Rough figures, taken from calculations and perturbed at random

Compound & Space group & System & Method & Remark & Result \\
\hline
θ-alumina & - & Be interstitial migration, +2 charge state & approximate r²SCAN & - & migration energy barrier along the [0 1 0] direction 0.6 eV \\
gallium arsenide & - & Ru interstitial migration, neutral, unpaired electrons: 2 & approximate HSE06 & The search reached its limit of time before it had tried every likely hop, so a lower path is likelier than usual & energy barrier for three-dimensional migration 0.76 eV \\
HfSiO4 & I41/amd & vacancy of O next to a vacancy of O & approximate HSE06 & - & binding energy for V$_{O}$ (q = -2) + V$_{O}$ (q = -2) -> (V$_{O}$–V$_{O}$) (q = -4) (energy released on pairing) -0.2 eV \\
HZO & Pc & (Y$_{Hf}$ + Y$_{Hf}$) complex, long-range-ordered alloy & approximate HSE06 & the host may rearrange around Y_Hf–Y_Hf(+1) & (+1/0) donor level above the valence band 0.73 eV \\
tungstenite (tungsten disulfide) & P6$_{3}$/mmc & (V$_{W}$ + Mo$_{W}$) complex & approximate HSE06 & - & (−1/−2) double acceptor level above the valence band 0.54 eV \\
zinc blende boron nitride & - & S interstitial migration, +2 charge state, unpaired electrons: 2 & approximate r²SCAN & If the spin changes on the way, to 0 unpaired electrons, the barrier in r2SCAN could be as low as 4.10 eV; If the spin changes on the way, to 0 unpaired electrons, the barrier in HSE06 could be as low as 4.08 eV & energy barrier for three-dimensional migration 4.81 eV \\
4H-silicon carbide & P6$_{3}$mc & (N$_{i}$ + Ti$_{Si}$) complex & approximate HSE06 & Ti_Si–N_i can rearrange into a lower defect; N_i can rearrange into a lower defect & binding energy for Ti$_{Si}$ (q = 0) + N$_{i}$ (q = +2) -> (Ti$_{Si}$–N$_{i}$) (q = +2) (energy released on pairing) 0.75 eV \\
Ga2O3 & C2/m & Ti migration by the interstitial mechanism, β-phase, charge +4 & approximate r²SCAN & - & migration energy barrier along the [0 0 1] direction 1.11 eV \\
aluminum nitride & - & Be–vacancy pair moving on the Al sublattice, -4 charge state & approximate HSE06 & The guest and the vacancy have formal charges of one sign, so they may repel, and be kept together only by the definition & E$_{m}$ in the (0 0 1) plane 1.84 eV \\
monoclinic zirconia & P2$_{1}$/c & (F$_{i}$ + F$_{O}$) complex & approximate HSE06 & F_O–F_i can rearrange into a lower defect & (+1/0) donor level above the valence band 0.42 eV \\
polar orthorhombic hafnium oxide & - & Ru interstitial migration, +1 charge state, unpaired electrons: 1 & approximate HSE06 & - & migration energy barrier along the [0 0 1] direction 2.47 eV \\
cadmium telluride & - & (V$_{Cd}$ + F$_{Te}$) complex & approximate HSE06 & - & binding energy for p-type limit, E$_{F}$ = E$_{v}$ (energy released on pairing) 0.97 eV \\